A fitted model's guesses for materials that may not exist (not simulated directly):

When Am10TeS3 [P4mm, no. 99] is calculated with ML-r2SCAN+rVV10, the Drude plasma frequency is 1.3 eV.
When the (0001) surface of Fe3CuSi10 [P-3m1] is calculated with an ML model of the study of adsorption in HSE06 (starting from r2SCAN's structures), the DFT-HSE06 adsorption energy of atomic hydrogen is -0.4 eV.
We ran ML-RPBE on Ni2Co2V(001) [I4/mmm, no. 139] and found that its ΔE_S (RPBE) is -2.2 eV.
We ran ML-r2SCAN+U on Mn2Li2Ba2PHO9 [P-1, no. 2] and found that its modulus of elasticity in shear is 32 GPa.